The (121) face of AcGaInLaO<sub>6</sub> (P2<sub>1</sub>2<sub>1</sub>2<sub>1</sub>) was studied in ML-r2SCAN, where its O adsorption energy (r2SCAN) equals 1.82 eV. Within ML-r2SCAN+U, CaCl<sub>6</sub>Cs<sub>2</sub>V (R3) is found to have an electron effective mass of 8.6 m₀. amorphous Si-Y-Al-Ti-O-N (cation ratio Si:Y:Al:Ti = 46:24:23:7, N/(N+O) = 0.16) was studied in ML-HSE06 (remark: a learned potential made the glass), where its estimated bandgap energy with band tails included equals 3.96 eV. rhombohedral LiGdSn16Ge14O48 (R3) was studied in ML-r2SCAN+U+rVV10, where its modulus of rigidity (G) equals 28.9 GPa.